ZnCdTe (56.25% Zn)/HgZnTe (50% Hg) interface grown on ZnTe(001)
functional: ML-HSE06 with spin–orbit coupling
predicted second layer's gap: 0.72 eV